{"formula": "Hf3Ru2Zn", "sg": "P4/mmm", "case": "(100) surface", "xc": "ML-DFT-PBEsol", "specific surface energy [J/m2]": 2.47}
{"formula": "interface of Si1−xGex (x = 0.75) with AlN0.125P0.5Sb0.375, pseudomorphic on Ge(110)", "xc": "ML-HSE06+SOC", "remark": "this method failed a lab check", "barrier height for holes going from Si0.25Ge0.75 to AlN0.125P0.5Sb0.375 [eV]": 0.53}